Machine-learning estimates, not calculations

surrogate r2SCAN run on zinc-blende InP, Y interstitial [+3] finished: migration barrier = 1.53 eV
ML-predicted r2SCAN run on C (Fd-3m), As_int in the -1 charge state, diamond-cubic finished: hopping barrier for long-range diffusion = 5 eV
surrogate HSE06 run on diamond cubic Si, C_Si substitution next to palladium replacing a silicon atom (remark: shallow levels aren't counted) finished: thermodynamic 0/-1 level above the valence band = 0.95 eV
ML-HSE06 run on beta-Ga2O3 (C2/m), substitutional Hf on the Ga sublattice next to a Ni atom at an interstitial site (remark: shallow levels aren't counted) finished: transition level for +3/+2 relative to the VBM = 2.04 eV
estimated HSE06 run on cubic BN, Ba_B-S_N pair (remark: shallow levels aren't counted) finished: ε(+1/0) − E_V = 1.75 eV
ML-HSE06 run on wurtzite AlN, nearest-neighbor pair of Sn substituting for Al and Fe in place of one Al atom finished: binding energy evaluated at the valence band's top = -0.41 eV
ML-r2SCAN run on HfSiO4 (I41/amd), +4 state of diffusing Te interstitials, zircon-type finished: migration energy = 1.96 eV
surrogate HSE06 run on wurtzite GaN, nearest-neighbor pair of Ta replacing a Ga atom and Mn on the Ga site finished: binding energy of the complex formed via Mn_Ga(-1) + Ta_Ga(+2) → Mn_Ga–Ta_Ga(+1) = 1.19 eV
estimated r2SCAN run on SiC (F-43m), substitutional La on the Si sublattice diffusing with a Si vacancy carrying total charge -1, 3C finished: activation energy for migration = 4.78 eV
ML-predicted HSE06 run on zinc-blende CdTe (F-43m), extra Na atom between lattice sites and a single Ge atom replacing Cd side by side finished: E_B (neutral) = 0.24 eV
ML-predicted HSE06 run on baddeleyite (ZrO2), 1NN complex of the Al_Zr substitutional defect with one Cl atom in an interstitial position finished: binding energy (positive if they attract) (Al_Zr(-1) + Cl_i(+1) → Al_Zr–Cl_i(0)) = 1.19 eV
surrogate HSE06 run on rutile SnO2, Mn in place of one Sn atom beside In in place of one Sn atom (remark: shallow levels aren't counted) finished: thermodynamic 0/-1 level above the valence band = 1.53 eV